AsRuS (P21/c); ML-r2SCAN meta-GGA; predicted band gap 1.00 eV
ML α-In2Se3 (tetrahedral In down) contacted by Mo(110); ML-r²SCAN+rVV10 with HSE06 band edges (remark: this method failed a lab check); electron barrier 0.50 eV
Rh(001)–VN(110) (rock salt type) interface; ML-r²SCAN+rVV10 (remark: this method failed a lab check); work of separation 4.17 J/m²
(1 0 -1) Ag2O7Se2 surface (P-1); ML-RPBE; adsorption energy of H by RPBE -0.15 eV